Source of all values: a machine-learned model estimating the named method's output, not calculations or measurements. Some random noise has been added.

Entry for Cr at an interstitial site sitting between the ScPd₃ film and the silicon(111) surface (remark: an idealized interface): ML-r²SCAN segregation energy (final minus initial energy as the dopant leaves the semiconductor interior for the best interface site) = -1.5 eV.
Modelling the interface between tungsten(110) and anti-CdI2-structured diniobium carbide (0001) containing 1.1e15 C atoms per square centimetre (remark: not checked against measurements) with ML-r²SCAN, one finds that the relaxed work of adhesion is about 5.4 J/m^2.
Note on a vacancy with two Se and two B on neighbouring lattice sites in diamond-cubic germanium (#227): total binding energy (neutral cluster relative to all its separate neutral parts, positive if bound) with ML-HSE is 5.08 eV.
[ML-HSE] The binding energy of the complex (neutral pair from neutral constituents, positive means attraction) for a complex of Zn on the W site and a missing W atom (Zn_W–v_W) in 2H-tungsten diselenide is 0.4 eV.
The dopant segregation energy (positive if the dopant prefers the semiconductor interior to every interface site) obtained with ML-r²SCAN for the TaPt₂/silicon(100) interface with Al on a host lattice site (remark: an idealized interface) is -2.03 eV.
The table lists the ML-HSE pairing energy for neutral defects (positive if bound) for a pair made of a substitutional N impurity and a substitutional Na impurity in silicon-I as 3.27 eV.
Q: What is the ML-HSE total binding energy (energy released on assembling the neutral cluster from isolated neutral defects) for a dopant-vacancy complex of composition SB2V in silicon? A: about 4.1 eV.
For reference, the ML-HSE binding energy (positive if they attract) (between neutral defects) for a vacancy of O next to Ga on Be's site in wurtzite BeO (P63mc) is 1.5 eV.
The predicted interfacial segregation energy for interstitial N located at the silicon(110)/erbium antimonide boundary (remark: an idealized interface), using ML-r²SCAN, is about -2.5 eV.
With the ML-r2SCAN+rVV10 functional, the interfacial work of separation (both surfaces relaxed, impurity retained by the one that binds it more strongly) for copper(111) bonded to Sc-ended aluminium diboride-structured scandium diboride (0001) with 14.3 N atoms per square nanometre in between (remark: this method has passed no lab check, and failed one on pairs that react) works out to 2.0 J/m^2.
With exchange and correlation described by ML-HSE, the E_bind (positive if bound) for neutral pair from neutral constituents for a Co–C defect pair (Co(Si)–C(Si)) in silicon (Si) is 0.6 eV.
The predicted relaxed interfacial work of separation for lithium(110) bonded to B-ended aluminium diboride-structured titanium diboride (0001) with Al at a dose of 7.6e14 cm^-2 in between (remark: not checked against measurements), using ML-r²SCAN, is 2.4 J/m^2.
The impurity-modified work of separation that ML-r2SCAN+rVV10 assigns to the cobalt(0001)/titanium dioxide (100) (rutile type) junction incorporating O at 1/2 monolayer coverage (remark: this method failed a lab check: a work of adhesion's change between two substrates) is about 0.34 J/m^2.
The segregation energy per dopant atom for a single vanadium interstitial located at the silicon(100)/ZrW₂ boundary (remark: an idealized interface), according to ML-r²SCAN, is about -2.11 eV.
For a defect pair of chromium at the cerium position and nitrogen at the oxygen position (Cr_Ce–N_O) in fluorite CeO2, we find the ML-HSE complex binding energy for neutral pair from neutral constituents (positive means attraction) to be 1.6 eV.
For the interface between molybdenum(110) and TaN-ended ε-Fe2N-structured ditantalum nitride (112̄1) containing 2.9 N atoms per square nanometre (remark: not checked against measurements), we find the ML-r²SCAN work of separation to be about 3.65 J/m^2.
With the ML-r²SCAN functional, the segregation energy (energy change on moving the dopant from inside the semiconductor to its most stable interface site) for one Zn atom in place of a host Si atom at the plane of contact between chromium monogermanide and silicon(111) (remark: an idealized interface) works out to -2.10 eV.
